Approximate values: calculated results with some random noise added.

Entry for the junction between AlxGa1−xSb (x = 0.125) and In0.1875Al0.8125As0.3125Sb0.6875, coherently strained to (001)-oriented InAs: approximate HSE06 + spin-orbit coupling conduction band lineup (In0.1875Al0.8125As0.3125Sb0.6875 measured from Al0.125Ga0.875Sb) = 0.14 eV.
As for Ag migration by the interstitial mechanism in TiO2 (P42/mnm, rutile, charge +1), the upper-bound estimate of the three-dimensional migration energy barrier with approximate DFT (r2SCAN) comes out at about 1.03 eV.
For interstitial platinum diffusion in rutile SnO2 (2+ charge state), the upper-bound estimate of the three-dimensional migration energy barrier at the approximate DFT (r2SCAN) level of theory is 1.62 eV.
For a system consisting of the interface of Al0.25Ga0.75As on GaAs(001), the approximate DFT (r2SCAN) valence band lineup (Al0.25Ga0.75As measured from GaAs) is about -0.19 eV.
Approximate DFT (r2SCAN) | F as an interstitial at the interface of AlAs on GaAs(001) (0.78×10¹⁴ per cm²) | segregation energy from bulk GaAs | -0.8 eV
The table lists the approximate hybrid DFT (HSE06) migration energy in the (0 0 1) plane for Ag migration by the interstitial mechanism in BN (P63/mmc, hexagonal, charge +1) as 0.22 eV.
For reference, the approximate DFT (r2SCAN) upper-bound estimate of the three-dimensional migration energy barrier for interstitial bromine diffusion in ordered crystalline ZnGaInO4 (1+ charge state) is about 2.38 eV.
Method: approximate DFT (r2SCAN); property: E(As site, GaAs atomic layer 3) − E(main interface site); structure: Bi in place of As at the interface of AlAs on GaAs(001) (1.56×10¹⁴ per cm²); value: 0.04 eV.
The approximate DFT (r2SCAN) band offset shift (In0.5Al0.5P − In0.5Ga0.5P) for B substituting for Al, Ga or In at the In0.5Al0.5P/In0.5Ga0.5P(001) interface (0.78×10¹⁴ per cm²) is about 0.02 eV.
For the junction between Ge1−xSnx (x = 0.03125) and Si1−xGex (x = 0.875), coherently strained to (001)-oriented Ge, the valence band lineup (Ge0.96875Sn0.03125 measured from Si0.125Ge0.875) expected from approximate HSE06 + spin-orbit coupling is 0.1 eV.
Approximate hybrid DFT (HSE06) binding energy E_b for Fermi level in the middle of the gap (isolated defects minus complex) for the F_O–Sb_Sn pair in rutile SnO2: about -0.96 eV.
Turning to F on O's site next to interstitial F in monoclinic ZrO2 (P21/c) (remark: F_O–F_i can rearrange into a lower defect), the approximate hybrid DFT (HSE06) donor level (+1/0) above E_v amounts to 1.11 eV.
Turning to largely disordered MgPt on amorphous HfSiO4 (remark: a learned potential made the glass; doubtful), the approximate r2SCAN with HSE06 band edges hole barrier height amounts to about 5.44 eV.
For the Ga_Al–Mg_Al pair in theta-Al2O3 (No. 12), the binding energy E_b for (Ga_Al–Mg_Al)⁰ from Ga_Al⁰ + Mg_Al⁰ (isolated defects minus complex) at the approximate hybrid DFT (HSE06) level of theory is about 0.00 eV.
With exchange and correlation described by approximate r2SCAN+rVV10 with HSE06 band edges, the valence band lineup (As2Te3 measured from PdSe) for the As2Te3(001) [C2/m]/PdSe(100) [P4_2/mbc] interface is 0.42 eV.
For a system consisting of the Ta_W–V_S pair in 2H-WS2, the approximate hybrid DFT (HSE06) binding energy E_b for neutral defects (isolated defects minus complex) is about -0.1 eV.
Here the valence band lineup (Ba2ZnBi2 measured from SrO) for Ibam Ba2ZnBi2(010) on Fm-3m SrO(100) is given by approximate r2SCAN+rVV10 with HSE06 band edges as about 3.2 eV.
For a system consisting of Sn on Ga's site next to a vacancy of In in InGaZnO4 (P2/m, an ordered alloy) (remark: Sn_Ga–v_In(0) can rearrange into a lower defect; Sn_Ga–v_In can rearrange into a lower defect; the host may rearrange around v_In(0)), the approximate hybrid DFT (HSE06) binding energy E_b for neutral defects (isolated defects minus complex) is about 1.79 eV.
